Estimated by a model fitted to DFT

| Compound | Space group | Case | Functional | Remark | Result |
|---|---|---|---|---|---|
| bulk 2H-WSe2 | - | first-neighbour pair formed by Ga occupying one W site and Ti substituting for W | ML-HSE06 | - | binding energy (attraction positive) for Ga_W(-2) + Ti_W(-1) → Ga_W–Ti_W(-3) -0.57 eV |
| monoclinic HfO2 | - | Ba on the Hf site paired with a Hf vacancy in the -6 charge state | ML-r2SCAN | - | diffusion barrier 3.24 eV |
| hexagonal GaN | - | one Si atom in place of a host Ga atom next to the Li interstitial | estimated HSE06 | - | binding energy (positive if they attract) (Si_Ga(+1) + Li_i(+1) → Si_Ga–Li_i(+2)) -0.5 eV |
| cubic BAs | - | S_As-V_As pair | surrogate HSE06 | shallow levels aren't counted | (+2/+1) level measured from the valence band maximum 0.17 eV |
| α-Al2O3 | - | P_Al-Cu_i pair | surrogate HSE06 | - | binding energy (positive if they attract) (P_Al(-2) + Cu_i(-1) → P_Al–Cu_i(-3)) 3.13 eV |
| In2O3 | - | +3 state of interstitial Ta atoms, bixbyite | ML-predicted HSE06 | - | migration barrier 1.71 eV |
| 3C-SiC | F-43m | nearest-neighbour pair of an interstitial Ni atom and substitutional I on the Si site | surrogate HSE06 | - | binding energy (attraction positive) for I_Si(+2) + Ni_i(0) → I_Si–Ni_i(+2) 0.33 eV |
| bixbyite Y2O3 | - | Fe on Y's site next to Se on O's site | ML-predicted HSE06 | - | binding energy (positive if they attract) (Fe_Y(-1) + Se_O(0) → Fe_Y–Se_O(-1)) 1.05 eV |
| c-Si | - | Ag on Si's site next to As on Si's site | ML-HSE06 | - | charge-neutral pair binding energy 1.42 eV |
| ZrO2 | - | N_i^+1, tetragonal | ML-r2SCAN | - | hopping barrier for long-range diffusion 1.27 eV |
| β-Ga2O3 | C2/m | As on Ga's site next to Mo on Ga's site | ML-estimated HSE06 | shallow levels aren't counted | ε(+5/+4) above the valence band maximum 0.7 eV |
| Hf0.5Zr0.5O2 in hafnia's polar orthorhombic form, with Hf and Zr in alternate (001) planes | - | B on Hf's site next to Ca on Hf's site | estimated HSE06 | - | energy lowering upon pairing, B_Hf(-1) + Ca_Hf(0) → B_Hf–Ca_Hf(-1) 1.52 eV |
| cubic BN | - | P replacing a N atom beside an Al_B substitution | ML-predicted HSE06 | shallow levels aren't counted | charge transition level (+1/0) below the conduction band minimum 4.98 eV |
| rutile TiO2 | - | 1NN complex of the O monovacancy with one Cu atom in an interstitial position | ML-HSE06 | - | defect-pair binding energy for v_O(0) + Cu_i(+1) → v_O–Cu_i(+1) 0.81 eV |
| diamond (C) | - | complex of the O_i defect and F at an interstitial site at nearest-neighbour separation | ML-estimated HSE06 | - | defect-pair binding energy for F_i(-1) + O_i(-2) → F_i–O_i(-3) -0.57 eV |
| rhombohedral LaAlO3 | R-3c | V_Al-Ni_i pair | ML-HSE06 | - | binding energy (positive if they attract) (v_Al(-1) + Ni_i(+2) → v_Al–Ni_i(+1)) 3.91 eV |
| hexagonal La2O3 | - | nearest-neighbour configuration of an extra O atom between lattice sites and Be substituting for La | surrogate HSE06 | - | binding energy (positive if they attract) (Be_La(0) + O_i(0) → Be_La–O_i(0)) 0.48 eV |
| cubic InP | F-43m | nearest-neighbour pair of As substituting for In and O substituting for P | ML-estimated HSE06 | - | binding energy (attraction positive) for As_In(0) + O_P(0) → As_In–O_P(0) 1.18 eV |
| zinc-blende GaAs | F-43m | extra, interstitial H atom paired with an extra, interstitial N atom | ML-estimated HSE06 | - | Fermi-level-dependent binding energy at the conduction band's bottom 1.05 eV |
| InGaZnO4 | P2/m | complex of arsenic replacing a gallium atom and a Na_Ga substitution, an ordered alloy | ML-predicted HSE06 | - | binding energy (positive if they attract) (As_Ga(+2) + Na_Ga(0) → As_Ga–Na_Ga(+2)) 0.52 eV |
| zinc-blende CdTe | - | F occupying one Te site directly beside the In_Cd substitutional defect | ML-HSE06 | shallow levels aren't counted | transition level above valence band (+2/0) 1 eV |
| quartz (SiO2) | P3221 | Zn on Si's site next to interstitial Be | ML-estimated HSE06 | - | fixed-charge binding energy (q = -1) 3.21 eV |
| ceria (CeO2) | Fm-3m | cobalt atom at an interstitial site beside nitrogen replacing an oxygen atom | estimated HSE06 | - | binding energy, neutral complex from neutral partners 2.19 eV |
| AlAs | F-43m | N in interstitial configuration, q = -3, zinc-blende | estimated r2SCAN | - | rate-limiting migration barrier 1.57 eV |
| β-Si3N4 | - | C-on-Si substitution next to a single Be atom replacing Si | surrogate HSE06 | - | pair binding energy (Be_Si(-2) + C_Si(0) → Be_Si–C_Si(-2)) 0.32 eV |
| germanium | - | first-neighbour pair formed by an interstitial N atom and one Co atom in an interstitial position | surrogate HSE06 | - | pair binding energy for a Fermi level at the valence band's top 0.41 eV |
| zinc-blende ZnS | - | complex of a single Cl interstitial and B on the Zn sublattice at nearest-neighbour separation | estimated HSE06 | shallow levels aren't counted | transition level above valence band (+1/0) 0.72 eV |
| Cu2O | Pn-3m | Mo interstitial with charge +3, cuprite | ML-HSE06 | - | migration barrier 0.97 eV |
| CaF2 | Fm-3m | In_i in the +3 charge state, fluorite-type | surrogate r2SCAN | - | hopping barrier for long-range diffusion 2.34 eV |
| zircon, ZrSiO4 | - | La on Zr's site next to Ti on Zr's site | ML-HSE06 | shallow levels aren't counted | -2/-3 charge-state transition energy above the VBM 6.36 eV |
| wurtzite AlN | - | S on the N sublattice directly beside a single Cd atom replacing Al | ML-estimated HSE06 | - | binding energy evaluated at the valence band's top 0.06 eV |
| HfSiO4 | I41/amd | Ar migration by the interstitial mechanism, zircon-type, charge 0 | estimated r2SCAN | - | energy barrier for diffusion (excluding formation) 0.23 eV |